These calculated values have been blurred a little, so none is exact

With approximate HSE06, we obtain for scandium at a hafnium site beside lutetium at a hafnium site in monoclinic HfO2 (remark: the host may rearrange around Lu_Hf–Sc_Hf(+1); the host may rearrange around Sc_Hf(+1)) an energy lowering upon pairing, Lu_Hf(0) + Sc_Hf(+1) → Lu_Hf–Sc_Hf(+1) of 1.32 eV.